ML estimates for possibly hypothetical materials:

1. RbAsSeO6 [P312]: ML-DFT (r2SCAN) mean electron mass 0.67 m_e
2. Cu4CaMo3O12 [I-4]: ML-r²SCAN+U mean electron mass 2.73 m_e
3. Al4Zn3In3Cu5Se6S10 [P1]: ML-DFT (r2SCAN) mean electron mass 0.214 m_e
4. Sr4ZnSnSb2As2 [C2/c]: ML-r²SCAN+rVV10 mean electron mass 0.36 m_e
5. Cd2GeN4 [Pnma]: ML-DFT (r2SCAN) mean electron mass 0.37 m_e
6. Na6Li2Ga6Te9Se [P-1]: ML-r²SCAN+rVV10, without spin-orbit coupling, over all directions mean electron mass 0.35 m_e
7. K2Rb3PuO6 [Fmm2]: ML-DFT (r2SCAN) mean electron mass 25.3 m_e
8. ordered Mg0.25Zn0.75O [I-42m]: ML-DFT (r2SCAN) mean electron mass 0.261 m_e